C10H10N2O2S (space group Cc, #9) by ML-r2SCAN+rVV10 → bulk elastic modulus 12.9 GPa
CrNb3Se8 (space group P-3m1, #164) by ML-r2SCAN → bulk elastic modulus 31.4 GPa
La8Y4CuAg3 (space group P4mm, #99) by ML-r2SCAN → bulk elastic modulus 37.9 GPa
Ti2Mn4Zn3C3 (space group C2/c, #15) by ML-r2SCAN → bulk elastic modulus 134 GPa
IrZn2Sb (space group P-1) by ML-r2SCAN+rVV10 → bulk elastic modulus 113 GPa
Ni4GaSi7 (space group Cm, #8) by ML-r2SCAN → bulk elastic modulus 162 GPa
H4C3N (space group I4/mcm, #140) by ML-r2SCAN → bulk elastic modulus 15.8 GPa
ZrCeN2 (space group R-3m) by ML-r2SCAN → bulk elastic modulus 193 GPa
SrCaAg3 (space group Cmcm) by ML-r2SCAN → bulk elastic modulus 40.3 GPa
Li2ZnIn2CuRh2 (space group F-43m, #216) by ML-r2SCAN → bulk elastic modulus 115 GPa
Li6Mn3Si2Sn4O18 (space group Fdd2, #43) by ML-r2SCAN+U → bulk elastic modulus 111 GPa
BaPd (space group P6_3/mmc, #194) by ML-r2SCAN → bulk elastic modulus 37.7 GPa